Estimates for ideal, clean interfaces

Compound  Theory  Remark  Work of separation per unit area [J/m2]
R-3m NiCl2(0001) on I-42m Cu2CdSnTe4(101)  ML-estimated r2SCAN+rVV10  -  0.21
MgIn$_{2}$S$_{4}$(100) [Fd-3m] on Ar(100) [Fm-3m]  ML-estimated r2SCAN+rVV10  -  0.14
Sr$_{3}$BiN(100) [Pm-3m] on InGaN$_{2}$(010) [Pmc2$_{1}$] [wurtzite (10-10)]  ML-estimated r2SCAN+rVV10  -  1.8
Na$_{2}$O(111) [Fm-3m] on InGaO$_{3}$(0001) [P6$_{3}$/mmc]  ML-estimated r2SCAN+rVV10  -  0.89
NbGa$_{3}$(001) [I4/mmm] on TiTc(111) [Pm-3m]  ML-estimated r2SCAN+rVV10  -  4.13
YMg(110) [Pm-3m] on Pd$_{4}$Se(100) [P-42$_{1}$c]  ML-estimated r2SCAN+rVV10  -  4.15
MgTe$_{2}$O$_{5}$(001) [Pbcn] on Lu$_{2}$Sn$_{2}$O$_{7}$(110) [Fd-3m]  ML-estimated r2SCAN+rVV10  -  0.76
I4/mmm In(001) on P-4m2 Ga2AsP(100) [zincblende (110)]  ML-estimated r2SCAN+rVV10  this method failed a lab check: work of separation  1
HfRu(111) [Pm-3m] on Ta(111) [Im-3m]  ML-estimated r2SCAN+rVV10  -  6.81
SrAu$_{2}$O$_{4}$(100) [I4$_{1}$/a] on SiC(111)B [F-43m]  ML-estimated r2SCAN+rVV10  -  4.74
WSi$_{2}$(110) [I4/mmm] on Bi$_{2}$GeO$_{5}$(100) [Cmc2$_{1}$]  ML-estimated r2SCAN+rVV10  this method failed a lab check: work of separation  1.84
Zr$_{5}$Al$_{3}$C(0001) [P6$_{3}$/mcm] on Sc$_{5}$Si$_{3}$(0001) [P6$_{3}$/mcm]  ML-estimated r2SCAN+rVV10  -  4.36
Co(0001) [P6$_{3}$/mmc] on K$_{2}$SiF$_{6}$(111) [Fm-3m]  ML-estimated r2SCAN+rVV10  this method failed a lab check: work of separation  0.26
Pm-3m TbMg(111) on Im-3m W(110)  ML-estimated r2SCAN+rVV10  -  3.19
Ni$_{3}$Sn$_{4}$(100) [C2/m] on RuP$_{2}$(010) [Pnnm]  ML-estimated r2SCAN+rVV10  this method failed a lab check: work of separation  2.92
CuAl(001) [C2/m] on Li$_{2}$S(111) [Fm-3m]  ML-estimated r2SCAN+rVV10  this method failed a lab check: work of separation  0.9
InGaN$_{2}$(100) [Pmc2$_{1}$] [wurtzite (11-20)] on K$_{2}$Te(110) [Fm-3m]  ML-estimated r2SCAN+rVV10  -  0.68
YNi$_{2}$(100) [Fd-3m] on TiSe(10-10) [P6$_{3}$/mmc]  ML-estimated r2SCAN+rVV10  -  2.13
In(110) [I4/mmm] on TiRu(110) [Pm-3m]  ML-estimated r2SCAN+rVV10  -  2.62
AuZn(100) [Pm-3m] on ZrPtGe(100) [Pnma]  ML-estimated r2SCAN+rVV10  -  3.47
P63/mmc Co(0001) on Fm-3m Li2Se(110)  ML-estimated r2SCAN+rVV10  this method failed a lab check: work of separation  1.16
Cmcm ScGe2(001) on P63/mmc NiSb(10-10)  ML-estimated r2SCAN+rVV10  -  1.41
LaRh$_{2}$(100) [Fd-3m] on Pd$_{7}$Se$_{2}$(10-1) [P2$_{1}$/c]  ML-estimated r2SCAN+rVV10  -  3.49
Pt$_{2}$Si(101) [I4/mmm] on VB$_{2}$(10-11) [P6/mmm]  ML-estimated r2SCAN+rVV10  -  2.41